Predictions of a model fitted to DFT

Crystal, Symmetry, Method, Energy separation of the spin-split conduction bands [meV]
potassium calcium bromide (K₆CaBr₈), "P1̄, no. 2", ML-r²SCAN with spin–orbit coupling, 0.0